Estimates, from a fitted model

Columns: ML-estimated elastic constant c44 [GPa]; ML-estimated volume per atom [Å³/atom]; ML-estimated maximum zone-centre phonon frequency [cm⁻¹]; ML-estimated enthalpy of formation [eV/atom]; ML-estimated bulk modulus [GPa]
NiGa2 (P6422, #181): 48.0, 14.48, 242, -0.35, 119
CeTiV: 20.3, 21.1, 278, -0.02, 61
ordered Na0.5Cs0.5Br: 5.9, 35.4, 142, -2.0, 15.9
AgAlCl4: 6.5, 27.0, 484, -1.5, 13.3
Cd2Ge: 26.4, 22.7, 144, 0.01, 59
RhMg5Ce (P4/mmm, #123): 32.0, 22.5, 292, -0.30, 54
Pb3Ta2BaO9 (Pm-3m, #221): 50, 14.81, 681, -2.4, 107
AgLu: 40.2, 22.1, 109, -0.28, 82